Machine-learning estimates (not first-principles results):

When Zr4Co3 in I41/acd is calculated with ML-DFT (r2SCAN), the formation energy from the elements is -0.19 eV/atom.

When NiCoIr$_2$O$_6$ in P-1, triclinic is calculated with ML-hybrid DFT (HSE06), the estimated band-gap energy is 0.54 eV.